Estimates for ideal, clean interfaces

Crystal & Functional & Remark & Work of separation [J/m²] \\
\hline
tetragonal Mn2Au(001) deposited on α-Ta(110) & surrogate r2SCAN+rVV10 & - & 4.07 \\
hexagonal AuSn(10-11) deposited on orthorhombic WTe2(001) & surrogate r2SCAN+rVV10 & - & 0.58 \\
cubic LaB6(111) deposited on orthorhombic BaI2(001) & surrogate r2SCAN+rVV10 & this method failed a lab check: work of separation & 0.5 \\
tetragonal BaTe2(101) deposited on NaCl-type TbN(100) & surrogate r2SCAN+rVV10 & - & 0.72 \\
Chevrel-phase Mo3Te4(11-20) deposited on orthorhombic ScAlO3(100) & surrogate r2SCAN+rVV10 & this method failed a lab check: work of separation & 0.6 \\
hexagonal Pm(0001) deposited on hexagonal ZnS(10-10) [4H polytype] & surrogate r2SCAN+rVV10 & this method failed a lab check: work of separation & 2.1 \\
CsCl-type YAg(111) deposited on cubic NbC(100) & surrogate r2SCAN+rVV10 & - & 2.08 \\
cubic CuCl(110) deposited on cubic InAs(110) & surrogate r2SCAN+rVV10 & - & 0.52 \\
R3m MoS2(0001) on Pna21 BeSiN2(100) & surrogate r2SCAN+rVV10 & - & 0.44 \\
P63/mmc Ru(0001) on Fm-3m Ac(111) & surrogate r2SCAN+rVV10 & - & 3.32 \\
tetragonal BaMoO4(101) deposited on hexagonal InGaO3(0001) & surrogate r2SCAN+rVV10 & - & 0.37 \\
hexagonal TaB2(0001) deposited on cubic YbHg(110) & surrogate r2SCAN+rVV10 & - & 3.03 \\
hexagonal Sr(10-10) deposited on hexagonal LaCu2(0001) & surrogate r2SCAN+rVV10 & - & 2.22 \\
Pt3Sn(111) in contact with SiO2(110) (rutile structure) & surrogate r2SCAN+rVV10 & this method failed a lab check: a work of adhesion's change between two substrates & 0.63 \\
Fm-3m Pt(100) on R-3m KLaO2(10-14) & surrogate r2SCAN+rVV10 & this method failed a lab check: work of separation & 1.13 \\
cubic PrB6(111) deposited on hexagonal AlB2(0001) & surrogate r2SCAN+rVV10 & - & 2.46 \\